Estimated by a model fitted to DFT

[ML-predicted r²SCAN+rVV10] rhombohedral Ni₃S₂(101̄1)/orthorhombic SrHfO₃(010) (remark: this method failed a lab check: work of separation): work of separation = 1.4 J/m²
[ML-predicted r²SCAN+rVV10] Cmcm BaPd(010) on I4/mcm Zr2Ni(110): work of separation = 1.7 J/m²
[ML-predicted r²SCAN+rVV10] WC-type MoP(0001)/monoclinic Gd₃BiO₃(100) (remark: this method failed a lab check: work of separation): work of separation = 2.9 J/m²
[ML-predicted r²SCAN+rVV10] Pm-3m ZrIr3(100) on Fm-3m Au(111): work of separation = 3.7 J/m²
[ML-predicted r²SCAN+rVV10] monoclinic Pt₃Si(110)/fcc Pt(111): work of separation = 3.8 J/m²
[ML-predicted r²SCAN+rVV10] cubic LuMg(100)/tetragonal CaHI(001) (remark: this method failed a lab check: work of separation): work of separation = 0.4 J/m²
[ML-predicted r²SCAN+rVV10] orthorhombic YSi(010)/cubic Nb₃Pt(110): work of separation = 3.2 J/m²
[ML-predicted r²SCAN+rVV10] C15 YPt₂(110)/fcc Pt(110): work of separation = 4.6 J/m²
[ML-predicted r²SCAN+rVV10] cubic ScAuSn(110)/trigonal HfS₂(0001): work of separation = 0.7 J/m²
[ML-predicted r²SCAN+rVV10] cubic MgPd(110)/cubic LuMg(100): work of separation = 2.7 J/m²
[ML-predicted r²SCAN+rVV10] L12 VIr₃(110)/hexagonal HfB₂(0001): work of separation = 6.5 J/m²
[ML-predicted r²SCAN+rVV10] bcc K(110)/tetragonal TaAs(103): work of separation = 1 J/m²
[ML-predicted r²SCAN+rVV10] β-FeSi₂(110)/trigonal Tm₂O₂S(0001): work of separation = 1.8 J/m²
[ML-predicted r²SCAN+rVV10] α-Pt₂Si(101)/tetragonal CuInS₂(101) (remark: this method failed a lab check: work of separation): work of separation = 1.4 J/m²
[ML-predicted r²SCAN+rVV10] Ni(001) on B-ended MoB2(0001) (rhombohedral MoB2 structure) (remark: this method has passed no lab check, and failed one on pairs that react): work of separation = 4.8 J/m²
[ML-predicted r²SCAN+rVV10] α-V₃S(110)/monoclinic Ag₂SiS₃(001) (remark: this method failed a lab check: work of separation): work of separation = 1.3 J/m²
[ML-predicted r²SCAN+rVV10] tetragonal Pd₄Se(001)/rhombohedral LiPb(101̄1): work of separation = 2.6 J/m²
[ML-predicted r²SCAN+rVV10] Au(001) on B-ended ZrB2(0001) (aluminium diboride structure) (remark: this method has passed no lab check, and failed one on pairs that react): work of separation = 3.1 J/m²
[ML-predicted r²SCAN+rVV10] P4/nmm CuMnAs(100) on I41/amd YSi2(103): work of separation = 2 J/m²
[ML-predicted r²SCAN+rVV10] hexagonal Mg(0001)/antifluorite Ir₂P(110): work of separation = 3.1 J/m²
[ML-predicted r²SCAN+rVV10] Pm-3m CsBr(110) on Fd-3m CoCr2O4(110): work of separation = 0.5 J/m²
[ML-predicted r²SCAN+rVV10] hexagonal Ru(101̄0)/monoclinic MoO₂(101̄): work of separation = 2.4 J/m²
[ML-predicted r²SCAN+rVV10] tetragonal CuGaSe₂(101)/monoclinic LaVO₄(010): work of separation = 0.4 J/m²
[ML-predicted r²SCAN+rVV10] interface between La(001) and Al-ended Ti₂AlN(0001) (remark: this method has passed no lab check, and failed one on pairs that react): work of separation = 2.1 J/m²
[ML-predicted r²SCAN+rVV10] Al(111) on Mo2C(111) (ζ-Fe2N structure) (remark: this method has passed no lab check, and failed one on pairs that react): work of separation = 3.3 J/m²
[ML-predicted r²SCAN+rVV10] L12 ThRh₃(111)/rhombohedral As(0001): work of separation = 2.4 J/m²
[ML-predicted r²SCAN+rVV10] wurtz-stannite Cu₂ZnSiS₄(010)/rhombohedral RbSmO₂(0001): work of separation = 0.3 J/m²
[ML-predicted r²SCAN+rVV10] Pnna BiTaO4(010) on C2/c SnNb2O6(001): work of separation = 0.6 J/m²
[ML-predicted r²SCAN+rVV10] hexagonal V₂AlC(0001)/orthorhombic BaTiO₃(100) (remark: this method failed a lab check: work of separation): work of separation = 3.2 J/m²
[ML-predicted r²SCAN+rVV10] hexagonal NbAu₂(101̄0)/TiO₂(110) [P4₂/mnm] (remark: this method failed a lab check: work of separation): work of separation = 2.5 J/m²
[ML-predicted r²SCAN+rVV10] orthorhombic Ir₃Si₄(100)/hexagonal Mg(101̄1): work of separation = 2.5 J/m²
[ML-predicted r²SCAN+rVV10] bcc Li(100)/orthorhombic BaCO₃(101) (remark: this method failed a lab check: work of separation): work of separation = 0.8 J/m²